Estimated by a model fitted to DFT

{"compound": "HfO2", "space_group": "P21/c", "system": "migration of interstitial nitrogen, monoclinic, charge +3", "method": "estimated r2SCAN", "migration barrier [eV]": 1.94}
{"compound": "MgO", "system": "S atom at an interstitial site with charge -2, rock-salt", "method": "ML-r2SCAN", "rate-limiting migration barrier [eV]": 1.88}
{"compound": "monoclinic Ga2O3", "system": "complex of Cl substituting for O and a Ni atom at an interstitial site", "method": "ML-estimated HSE06", "remark": "shallow levels aren't counted", "+3/+2 level relative to the VBM [eV]": 2.13}
{"compound": "wurtzite ZnO", "system": "one Cr atom in an interstitial position with the K_i defect as its nearest neighbour", "method": "estimated HSE06", "pair binding energy (Cr_i(0) + K_i(+1) → Cr_i–K_i(+1)) [eV]": 0.2}
{"compound": "GaN", "system": "defect pair of interstitial lithium and interstitial vanadium", "method": "estimated HSE06", "remark": "shallow levels aren't counted", "charge-state transition level (2+/3+) referenced to the VBM [eV]": 1.59}
{"compound": "4H-SiC", "system": "Te_C-O_i complex", "method": "surrogate HSE06", "binding energy in the neutral charge state [eV]": 2.1}
{"compound": "c-In2O3", "system": "complex of sulfur at an oxygen site and interstitial cobalt", "method": "ML-HSE06", "remark": "shallow levels aren't counted", "+5/+4 transition level relative to the CBM (downward) [eV]": 2.14}
{"compound": "diamond (C)", "system": "single Fe interstitial and Y on the C sublattice side by side", "method": "ML-estimated HSE06", "remark": "shallow levels aren't counted", "thermodynamic +2/+1 level above the valence band [eV]": 0.55}
{"compound": "HfZrO4", "space_group": "Pc", "system": "nearest-neighbor pair of Re at a Zr site and substitutional N on the O sublattice, an ordered alloy", "method": "ML-HSE06", "binding energy (positive if they attract) (N_O(-1) + Re_Zr(-1) → N_O–Re_Zr(-2)) [eV]": 0.03}
{"compound": "hexagonal La2O3", "space_group": "P-3m1", "system": "Li at a La site next to Sn replacing a La atom", "method": "ML-HSE06", "remark": "shallow levels aren't counted", "transition level above valence band (+1/-1) [eV]": 1.28}
{"compound": "theta-Al2O3", "system": "nearest-neighbor pair of a Li_i interstitial and cadmium substituting for aluminum", "method": "ML-estimated HSE06", "binding energy (positive if they attract) (Cd_Al(0) + Li_i(+1) → Cd_Al–Li_i(+1)) [eV]": 0.26}
{"compound": "monoclinic ZrO2", "system": "nearest-neighbor pair of interstitial H and P replacing a Zr atom", "method": "ML-predicted HSE06", "binding energy (positive if they attract) (P_Zr(+1) + H_i(+1) → P_Zr–H_i(+2)) [eV]": 0.56}
{"compound": "wurtzite AlN", "system": "Y on Al's site next to Zn on Al's site", "method": "ML-estimated HSE06", "binding energy (positive if they attract) (Y_Al(0) + Zn_Al(-1) → Y_Al–Zn_Al(-1)) [eV]": 0.05}
{"compound": "silicon", "system": "Y on Si's site next to interstitial Li", "method": "ML-HSE06", "binding energy (positive if they attract) (between neutral defects) [eV]": 1.45}
{"compound": "crystalline InGaZnO4, with Ga and Zn ordered in rows", "system": "first-neighbour pair formed by substitutional Zn on the Ga site and B at a site normally held by Ga", "method": "surrogate HSE06", "binding energy (attraction positive) for B_Ga(+1) + Zn_Ga(0) → B_Ga–Zn_Ga(+1) [eV]": 0.43}
{"compound": "rock-salt TiN", "system": "As_Ti bound to a nearest-neighbour Ti vacancy", "method": "ML-estimated r2SCAN", "diffusion barrier [eV]": 3.37}
{"compound": "zinc-blende GaAs", "system": "In replacing a Ga atom paired with substitutional Na on the Ga sublattice", "method": "estimated HSE06", "remark": "shallow levels aren't counted", "thermodynamic 0/-1 level above the valence band [eV]": 0.15}
{"compound": "rutile SnO2", "system": "Al_Sn-Se_O pair", "method": "estimated HSE06", "binding energy of the pair in charge state +3 [eV]": 3.03}
{"compound": "α-quartz GeO2", "space_group": "P3121", "system": "indium atom occupying a germanium site paired with a phosphorus atom occupying an oxygen site", "method": "ML-estimated HSE06", "pair binding energy for a Fermi level at the conduction band's bottom [eV]": -0.53}
{"compound": "cubic BN", "system": "nearest-neighbor pair of La on the B site and Be on the B site", "method": "surrogate HSE06", "pair binding energy for a Fermi level at the conduction band's bottom [eV]": -0.06}
{"compound": "Cu2O", "space_group": "Pn-3m", "system": "+1 state of P in interstitial configuration, cuprite", "method": "surrogate HSE06", "migration enthalpy [eV]": 0.94}
{"compound": "β-Si3N4", "space_group": "P63/m", "system": "C on N's site next to interstitial C", "method": "ML-estimated HSE06", "Fermi-level-dependent binding energy at mid-gap [eV]": 1.91}